Approximate values from a learned model.

When HfB2 on InGaP2(001) is calculated with ML-r²SCAN, the interface energy E_int is 1.45 J/m^2. When SrVO3 on SiGe(001) is calculated with ML-r²SCAN, the interface energy E_int is -1.22 J/m^2. When LaZn on CdS(0001) is calculated with ML-r²SCAN, the interface energy E_int is -2.71 J/m^2. When the AlGaN2(0001)/W5Si3 interface is calculated with ML-r²SCAN, the interface energy E_int is 2.00 J/m^2. We ran ML-r²SCAN on the 3C-SiC(110)/Mo3S4 interface and found that its interface energy E_int is 2.06 J/m^2. We ran ML-r²SCAN on NbNi3 on α-Ga2O3(0001) and found that its interface energy E_int is 0.84 J/m^2. When the Si(111)/NbTe2 interface, with Pd segregated at the interface is calculated with ML-r²SCAN, the interface energy E_int is 0.35 J/m^2. We ran ML-r²SCAN on ZrPt3 on AlGaAs2(001) and found that its interface energy E_int is 0.81 J/m^2. We ran ML-r²SCAN on the β-Ga2O3(-201)/PdSn interface and found that its interface energy E_int is 1.41 J/m^2. We ran ML-r²SCAN on the c-BN(001)/Ni2Si interface and found that its interface energy E_int is 4.25 J/m^2. When the diamond(001)/LaC2 interface is calculated with ML-r²SCAN, the interface energy E_int is 3.58 J/m^2. When ScPt3 on CdTe(001) is calculated with ML-r²SCAN, the interface energy E_int is 0.80 J/m^2. When the AlGaAs2(001)/WIr3 interface is calculated with ML-r²SCAN, the interface energy E_int is 1.31 J/m^2. When Au2Ga on ZnO(000-1) is calculated with ML-r²SCAN, the interface energy E_int is 0.51 J/m^2. We ran ML-r²SCAN on WRh3 on InGaAs2(001) and found that its interface energy E_int is 0.73 J/m^2. When the InP(110)/NbRh3 interface is calculated with ML-r²SCAN, the interface energy E_int is 0.30 J/m^2. We ran ML-r²SCAN on the AlGaN2(0001)/ZrPd3 interface and found that its interface energy E_int is 1.62 J/m^2. We ran ML-r²SCAN on the AlAs(001)/Ru2Si interface and found that its interface energy E_int is 1.13 J/m^2. When Ti2Ga on O-terminated diamond(110) is calculated with ML-r²SCAN, the interface energy E_int is -4.38 J/m^2. We ran ML-r²SCAN on the 3C-SiC(110)/V3Pd interface and found that its interface energy E_int is 1.75 J/m^2. We ran ML-r²SCAN on the c-BN(001)/VSi2 interface and found that its interface energy E_int is 4.16 J/m^2. When the InGaAs2(001)/ZrSi2 interface is calculated with ML-r²SCAN, the interface energy E_int is -0.10 J/m^2. When the GaP(001)/Nb interface is calculated with ML-r²SCAN, the interface energy E_int is -0.41 J/m^2. We ran ML-r²SCAN on the Ga2AsSb(001)/Pd2Si interface and found that its interface energy E_int is 0.72 J/m^2.